Output of a DFT surrogate for materials that may not exist (not first-principles results).

Task: estimate the ML-r²SCAN+rVV10 with HSE06 band edges result for monolayer SnO on Pd(100) (remark: this method failed a lab check).
Answer: n-type Schottky barrier 2.08 eV

Q: What does ML-r²SCAN+rVV10 with HSE06 band edges give for the AuAl2(111)/monolayer antimonene junction (remark: this method failed a lab check)?
A: The n-type Schottky barrier is 0.73 eV.

Q: What does ML-r²SCAN+rVV10 with HSE06 band edges give for the Ti2CCl2/monolayer BiOBr junction (remark: this method failed a lab check)?
A: The n-type Schottky barrier is -0.09 eV.

Q: What does ML-r²SCAN+rVV10 with HSE06 band edges give for the TiSe2/monolayer GaS junction (remark: this method failed a lab check)?
A: The n-type Schottky barrier is 1.86 eV.

Q: What does ML-r²SCAN+rVV10 with HSE06 band edges give for the Ti2CCl2/monolayer BiOI junction (remark: this method failed a lab check)?
A: The n-type Schottky barrier is -0.04 eV.

Task: estimate the ML-r²SCAN+rVV10 with HSE06 band edges result for monolayer α-In2Se3 (octahedral In down) on Au(111) (remark: this method failed a lab check).
Answer: n-type Schottky barrier -0.43 eV

Task: estimate the ML-r²SCAN+rVV10 with HSE06 band edges result for monolayer WSe2 on CuZn(110) (remark: this method failed a lab check).
Answer: n-type Schottky barrier 0.66 eV

Task: estimate the ML-r²SCAN+rVV10 with HSE06 band edges result for the Rh(100)/monolayer BiOI junction (remark: this method failed a lab check).
Answer: n-type Schottky barrier -0.39 eV